Cd in contact with c-BN (110)
functional: ML-r2SCAN with HSE06 band edges
remark: this method failed a lab check
Schottky barrier height for electrons: 1.83 eV

IrGe in contact with GaP (001)
functional: ML-r2SCAN with HSE06 band edges
remark: this method failed a lab check
Schottky barrier height for electrons: 1.33 eV

YB12 on GaP(001)
functional: ML-r2SCAN with HSE06 band edges
remark: this method failed a lab check
Schottky barrier height for electrons: 0.93 eV

CoZn₁₃ in contact with GaP (001)
functional: ML-r2SCAN with HSE06 band edges
remark: this method failed a lab check
Schottky barrier height for electrons: 1.25 eV

Cr in contact with Si (110)
functional: ML-r2SCAN with HSE06 band edges
remark: this method failed a lab check
Schottky barrier height for electrons: 0.45 eV

AuSn in contact with Si (110)
functional: ML-r2SCAN with HSE06 band edges
remark: this method failed a lab check
Schottky barrier height for electrons: 0.71 eV

TiRh₃ in contact with Si (111), with interfacial In
functional: ML-r2SCAN with HSE06 band edges
remark: this method failed a lab check
Schottky barrier height for electrons: 0.65 eV

TiP in contact with Ge (111)
functional: ML-r2SCAN with HSE06 band edges
remark: this method failed a lab check
Schottky barrier height for electrons: 0.52 eV

ScNi₂Ga in contact with ZnO (0001)
functional: ML-r2SCAN with HSE06 band edges
remark: this method failed a lab check
Schottky barrier height for electrons: -0.81 eV

HfAl₃ in contact with InGaP₂ (110)
functional: ML-r2SCAN with HSE06 band edges
remark: this method failed a lab check
Schottky barrier height for electrons: 0.72 eV

TiH2 on Si(111)
functional: ML-r2SCAN with HSE06 band edges
remark: this method failed a lab check
Schottky barrier height for electrons: 0.29 eV

WN on Ga2AsP(001)
functional: ML-r2SCAN with HSE06 band edges
remark: this method failed a lab check
Schottky barrier height for electrons: 0.90 eV

WN in contact with BP (001)
functional: ML-r2SCAN with HSE06 band edges
remark: this method failed a lab check
Schottky barrier height for electrons: 0.98 eV

Ta2AlC on Si(111)
functional: ML-r2SCAN with HSE06 band edges
remark: this method failed a lab check
Schottky barrier height for electrons: 0.32 eV

Zr₂Pd in contact with AlGaN₂ (10-10)
functional: ML-r2SCAN with HSE06 band edges
remark: this method failed a lab check
Schottky barrier height for electrons: 1.48 eV

Y₅Sn₃ in contact with GaN (0001)
functional: ML-r2SCAN with HSE06 band edges
remark: this method failed a lab check
Schottky barrier height for electrons: 0.69 eV